Estimates, from a fitted model

For each compound: ML-estimated thermal conductivity [W/(m K)]; ML-estimated linear thermal expansion coefficient [×10⁻⁶ K⁻¹]
SnPbSe2 (Pnma): 0.63 17.6
GdSn4B3O10: 1.63 12.9
In2S2.7Te0.3: 1.25 10.7
BeGa1.99Ni0.01O4: 12.3 7.4
Mg2MnSe4: 1.49 12.1
Al2Pd: 100 11.0
Ca2.958Mn0.003Fe0.099Al1.7848Ga0.1552Si3O12: 6.5 6.7
Ti4VSe8 (C2/m): 1.58 14.9
RbY0.75Lu0.25F4: 1.88 19.1
Cs6GaFeP4: 0.86 27.0
CoGe2: 33.5 14.5
RhCoSb: 13.8 12.5
Zr0.9Ti0.1CoSb: 11.9 8.5
Li2HfTl4Bi2S8: 0.443 18.0
H6Ir6O5: 24.3 9.2
SrAl2S4: 2.29 12.3